Surrogate-model predictions

We ran ML-HSE06 on a complex of fluorine at an oxygen site and substitutional titanium on the aluminum sublattice in θ-Al2O3 and found that its binding energy of the +1 complex is 0.16 eV.
When sodium at a zirconium site beside an indium atom occupying a zirconium site in monoclinic ZrO2 is calculated with ML-HSE06, the association energy for In_Zr(-1) + Na_Zr(-3) → In_Zr–Na_Zr(-4) is -0.44 eV.
We ran ML-estimated HSE06 on a single Hf atom replacing Ga with one In atom in place of a host Ga atom as its nearest neighbour in alpha-GaN and found that its binding energy (Fermi level at mid-gap) is 0.02 eV.
We ran surrogate HSE06 on the C_i defect in the first coordination shell of a single Cr interstitial in 4H-SiC and found that its association energy for C_i(0) + Cr_i(0) → C_i–Cr_i(0) is 3.14 eV.
When the Lu_Hf-Si_Hf complex in HfO2 in Pca21 is calculated with estimated HSE06, the binding energy with pair and constituents neutral is 0.79 eV.
When substitutional Br on the N site next to a single Cu interstitial in h-BN is calculated with ML-HSE06, the binding energy of the pair in charge state +3 is -1.56 eV.
When a complex of substitutional C on the O site and the Cl-on-O substitution at nearest-neighbour separation in B4 ZnO is calculated with ML-HSE06, the binding energy (positive if they attract) (C_O(+2) + Cl_O(+1) → C_O–Cl_O(+3)) is -0.62 eV.
We ran ML-HSE06 on Be on Ge's site next to H on Si's site in SiGe, ordered as zinc blende (the real alloy is random) and found that its energy lowering upon pairing, Be_Ge(-2) + H_Si(-1) + h⁺ → Be_Ge–H_Si(-2) is -0.18 eV.
We ran ML-HSE06 on a complex of a Cd atom occupying an In site and Nb substituting for In in bixbyite In2O3 and found that its binding energy for Cd_In(0) + Nb_In(+2) → Cd_In–Nb_In(+2) is 0.42 eV.
When the Ag_Ga-Al_Ga pair in zinc-blende GaAs is calculated with estimated HSE06, the pair binding energy (Ag_Ga(-1) + Al_Ga(0) → Ag_Ga–Al_Ga(-1)) is 0.04 eV.
We ran surrogate HSE06 on one Ga atom in place of a host Al atom and Lu substituting for Al on neighbouring sites in wurtzite AlN and found that its charge-conserving binding energy for Ga_Al(0) + Lu_Al(+1) → Ga_Al–Lu_Al(+1) is -0.01 eV.
When a nearest-neighbor pair of substitutional Sn on the Ti sublattice and Mg substituting for Ti in rutile TiO2 is calculated with surrogate HSE06, the binding energy of the pair in charge state -2 is -0.06 eV.
We ran surrogate HSE06 on Al on Si's site next to Mg on Si's site in Si-I and found that its binding energy (positive if they attract) (Fermi level at the conduction band's bottom) is -0.36 eV.
When a single K interstitial with a single Ta atom replacing Ga as its nearest neighbour in crystalline InGaZnO4, with Ga and Zn ordered in rows is calculated with estimated HSE06, the binding energy of the complex formed via Ta_Ga(+2) + K_i(+1) → Ta_Ga–K_i(+3) is -0.57 eV.
We ran surrogate HSE06 on Zn on Cu's site next to interstitial Li in Cu2O in Pn-3m and found that its stabilization energy of the pair in Zn_Cu(0) + Li_i(+1) → Zn_Cu–Li_i(+1) is 0.21 eV.
We ran ML-estimated HSE06 on the Na_Si-V_O pair in α-quartz SiO2 and found that its binding energy of the complex formed via Na_Si(-1) + v_O(0) → Na_Si–v_O(-1) is 5.06 eV.
We ran ML-HSE06 on interstitial F beside Li substituting for Ga in beta-Ga2O3 in C2/m and found that its binding energy (attraction positive) for Li_Ga(-2) + F_i(-1) → Li_Ga–F_i(-3) is -0.35 eV.
We ran ML-estimated HSE06 on a complex of P at a Mo site and Zr in place of one Mo atom in 2H-MoS2 in P63/mmc and found that its energy released by the reaction P_Mo(-1) + Zr_Mo(-2) → P_Mo–Zr_Mo(-3) is -0.53 eV.